Crystal, Space group, Functional, Result
MgZr3Ge3, #148, ML-DFT-r2SCAN, interband ε2 at 0.5 eV 47
Y3AlFe4Ge2Pt6, P-62m, ML-DFT-r2SCAN, K/G 3.17
La3PrCu4F24, Pnnm, ML-r2SCAN+U, energy separation to the next conduction band of the same spin 0.01 eV
InAs0.5Sb0.5/In0.625Al0.375Sb on InAs0.6875Sb0.3125(001), -, ML-HSE06+SOC, predicted energy gap of In0.625Al0.375Sb 0.79 eV
BaCa4LaMg5Ga, P4mm, ML-DFT-r2SCAN, interband ε2 at 2 eV 10.9
Tl3Co2S11(110), #15, ML-r2SCAN+rVV10, tensile surface stress τ averaged over in-plane directions 0.13 N/m
Li2RbTa3O6(BO3)2, #8, ML-PBE0, predicted band gap with SOC 5.35 eV
Ag(Si4H4N2)(NO2), #15, ML-r2SCAN+rVV10, average elastic wave velocity vm 3.12 km/s
TlPdCl3, #72, ML-r2SCAN+rVV10 shifted to the HSE06 gap, n(0) 2.07
Sr3Si5, #63, ML-DFT-r2SCAN, average interband ε₂ between 800 and 2500 nm 17.7
Y2InTe4AuS, #115, ML-r2SCAN+rVV10 and r2SCAN, maximum longitudinal piezoelectric strain coefficient 6.5 pC/N
Ca2Sn7Mg3, #10, ML-DFT-r2SCAN, interband ε2 at 3 eV 12.9